Machine-learning estimates for real and hypothetical materials.

AlFe3Co11Ir36Ru3 in P21/m; ML-r²SCAN; ħω_p: 2.87 eV
HgIn₂GeN₄ in I4̄2m; ML-r²SCAN; ħω_p: 1.12 eV